However they are worded, all statements below give machine-learned estimates of the named method's results, not calculations or measurements. Some random noise has been added.

The predicted relaxed film-substrate work of separation for K(110) in contact with Si-ended La2SiO5(010) (X1 oxyorthosilicate structure) across an interface containing Ti impurities at 2.4e14 cm⁻² (remark: not checked against measurements), using ML-predicted r2SCAN, is 0.3 J/m².
Going by ML-predicted r2SCAN+rVV10, the relaxed separation work (lower of the values for leaving the impurity on the film or on the substrate) for In(101) deposited over an amount of Al equivalent to 1.08 ML on Co2Si-type Ni2Si(210) (remark: this method has passed no lab check, and failed one on pairs that react) should be about 1.55 J/m2.
Note on W(110)/S-ended 211 MAX-type Ti2SC(0001) with Mg at a coverage of 3/4 ML between film and substrate (remark: not checked against measurements): separation energy per unit area (after relaxation, impurity kept on the side that minimizes the energy) with ML-predicted r2SCAN is about 2.4 J/m2.
For the Sb(0001)/Al2O3(100) (β-gallia structure) interface with S impurities at 9.2e14 cm⁻² (remark: not checked against measurements), the ML-predicted r2SCAN relaxed work of separation (impurity left on the energetically preferred surface) is 0.1 J/m2.
The ML-predicted r2SCAN functional places the relaxed work of separation for the Ca(111)/N-ended ε-Fe2N-type Ta2N(11-21) stack with 2.9 Cr atoms per square nanometre between the layers (remark: not checked against measurements) at about 1.91 J/m².
The ML-predicted r2SCAN number for the relaxed work of separation of the Cu(111)-on-B-ended aluminium diboride-type ZrB2(0001) interface carrying F at a dose of 1.3e15 cm^-2 (remark: not checked against measurements) is about 0.20 J/m².
For the film-substrate work of separation (including relaxation, with the impurity remaining on the surface where it is more stable) of SrF2(110) (fluorite structure) covered first with Cl impurities at 1.2e15 cm⁻² and then with Ir(111) (remark: not checked against measurements), ML-predicted r2SCAN yields 0.2 J/m2.
The value we adopt for the ML-predicted r2SCAN relaxed separation work of the interface between In(101) and α-cristobalite-type SiO2(101) containing C at an areal density of 11.0 nm^-2 (remark: not checked against measurements) is 0.1 J/m².
If you need the relaxed separation energy per unit area for Cu3Au(111) on Co-ended CoSi(111) (FeSi structure) with 6.0e14 atoms/cm² of Cl trapped beneath the film (remark: this method has passed no lab check, and failed one on pairs that react), ML-predicted r2SCAN+rVV10 gives about 0.81 J/m2.
